- Li2Nb3O5Cl7 (C2/c), neutral O vacancy, O-rich: ML-r2SCAN meta-GGA ΔEf 5.08 eV
- a-S0.68Sb0.22Te0.1: an ML model of a learned potential density 3.68 g/cm³